Machine-learning estimates, not calculations

Within surrogate DFT-HSE06, a Ge atom occupying a Hf lattice site paired with Co in an interstitial position in HfZrO4 [Pc] (ordered alloy) is found to have a binding energy (energy cost of separating the pair) for (Ge(Hf)-Co(i))^2+ from Ge(Hf)^0 + Co(i)^2+ of 0.6 eV. Within ML-DFT-HSE06, a N atom occupying a Si lattice site paired with a Sc atom occupying a Si lattice site in 4H-SiC is found to have a binding energy (energy cost of separating the pair) for (N(Si)-Sc(Si))^2- from N(Si)^1- + Sc(Si)^1- of 0.29 eV. A Nb atom occupying a Hf lattice site paired with Be in an interstitial position in m-HfO2 was studied in estimated DFT-HSE06, where its binding energy (energy cost of separating the pair) for (Nb(Hf)-Be(i))^1+ from Nb(Hf)^1- + Be(i)^2+ equals 1.1 eV. A Na atom occupying an Al lattice site paired with a Zn atom occupying an Al lattice site in α-Al2O3 [R-3c] was studied in ML-DFT-HSE06, where its binding energy (energy cost of separating the pair) for Fermi level at the valence band maximum equals 0.09 eV. A C atom occupying an O lattice site paired with a Nb atom occupying a Ga lattice site in β-Ga2O3 was studied in estimated DFT-HSE06, where its binding energy (energy cost of separating the pair) for Fermi level at the conduction band minimum equals 0.8 eV. Within ML-estimated DFT-HSE06, a W atom occupying a Zr lattice site paired with H in an interstitial position in m-ZrO2 (remark: shallow levels aren't counted) is found to have a charge-state transition level (3+/2+) referenced to the VBM of 2.82 eV. Within ML-predicted DFT-HSE06, a Mo atom occupying an Al lattice site paired with a S atom occupying a N lattice site in AlN (remark: shallow levels aren't counted) is found to have a charge-state transition level (4+/3+) referenced to the VBM of 0.45 eV. Within ML-predicted DFT-HSE06, a Mg atom occupying an In lattice site paired with an O interstitial in InGaZnO4 [P2/m] (ordered alloy) (remark: shallow levels aren't counted) is found to have a charge-state transition level (2+/1+) referenced to the VBM of 0.02 eV.